# Learned estimates of DFT results for possibly hypothetical materials

We ran ML-r²SCAN on a (0 0 1)-oriented Ti6Ni5Cu surface (P-1, triclinic) and found that its surface energy per unit area is 2.01 J/m2.
When the Ag(001)–NaTaO3(120) (orthorhombic perovskite type) interface is calculated with ML-r2SCAN+rVV10 with HSE06 band edges, the φBn is 0.04 eV.
We ran ML-RPBE on the (021) surface of Hf3Cu2Ge3 (Cmcm) and found that its E_ads(N) from RPBE is -1.88 eV.
We ran ML-r2SCAN+rVV10 on the NbS2/ML PdS2 junction and found that its unrelaxed work of adhesion is 0.31 J/m2.
When SrSb2S4 (Cc) is calculated with ML-r2SCAN+rVV10, the bulk modulus K is 26.8 GPa.
When LaScO2S (P4mm, tetragonal) (300 K) is calculated with ML-r²SCAN, the lattice thermal conductivity without isotope scattering is 11.3 W/m·K.
We ran ML-r²SCAN on Ho on AlN(0001) and found that its interfacial energy σ is 0.05 J/m2.
We ran ML-r2SCANh on Fe2GeO5 (C2/c, monoclinic) and found that its static dielectric constant ε0 is 17.2.
When the (2-1-12) surface of FeSiO3 (P-31m) is calculated with ML-r²SCAN, the surface energy per unit area is 0.93 J/m2.
When Mg5CdHg5S11 (C2/m) is calculated with ML-r2SCAN+rVV10, the bulk modulus K is 57 GPa.
When HfTi2Ge (I-4, tetragonal) is calculated with ML-r²SCAN, the enthalpy of formation is -0.49 eV atom⁻¹.
We ran ML-r2SCAN+rVV10 on the Pd(111)/ML PtTe2 junction and found that its unrelaxed work of adhesion is 1.93 J/m2.
We ran ML-r²SCAN on a (1 0 0)-oriented Al3Ga6Fe19B8 surface (P4/mmm, tetragonal) and found that its work function is 4.48 eV.
When the BaAgSb(10-12)/Sr3SiO5(110) heterointerface is calculated with ML-r2SCAN+rVV10 with HSE06 band edges, the valence band offset of BaAgSb with respect to Sr3SiO5 is 3.12 eV.
We ran ML-r2SCAN on a learned potential's paths on Co migration by the vacancy mechanism in Ta7Co3Pd3 (P-6) (path: the easiest) and found that its migration barrier Em is 1.76 eV.
When iron dissolved at low concentration in bcc calcium is calculated with ML-r²SCAN, the solution energy relative to the elemental solute is 1.30 eV.
When NbTiCu4Zn2 (P4/mmm, tetragonal) is calculated with ML-r²SCAN, the shear modulus μ is 51 GPa.
We ran ML-r²SCAN on amorphous Sb18Si15Se67 (remark: a learned potential made the glass) and found that its static dielectric constant ε0 is 12.5.
We ran ML-r²SCAN on BeCrGeO6 (P4_2nm, tetragonal) and found that its bulk modulus K is 227 GPa.
When Ba5Al4Ge2O7 (P-31c) is calculated with ML-r2SCAN+U, the enthalpy of formation is -2.46 eV atom⁻¹.
When TaB(111)/Tb(10-10) is calculated with ML-r2SCAN+rVV10 (remark: this method failed a lab check), the work of separation is 3.34 J/m2.
When non-crystalline Al2O3-GeO2-ZnO-TiO2 (25.8 mol% Al2O3, 15.1 mol% ZnO and 7.5 mol% TiO2, balance GeO2) is calculated with ML-r2SCAN with HSE06's shift (remark: a learned potential made the glass; this method failed a lab check), the predicted Tauc bandgap Eg is 4.42 eV.
When Ba12MgBe3Ge8 (P4/mmm, tetragonal) is calculated with ML-r²SCAN, the enthalpy of formation is -0.49 eV atom⁻¹.
We ran ML-r²SCAN on the (02-21) surface of La2NiZrO6 (R-3m) and found that its ionization potential is 4.93 eV.